Estimates from a network trained on simulations (not first-principles results).

The O<sub>Br</sub> defect in As1 Br1 O1 (Pmmn) was studied in ML-DD-RSH-CAM (remark: further charges may be stable), where its transition level ε(0/-) measured from the VBM equals 1.3 eV.
amorphous Mo77Bi23 oxide was studied in ML-r2SCAN (remark: a learned potential made the glass), where its static relative permittivity equals 16.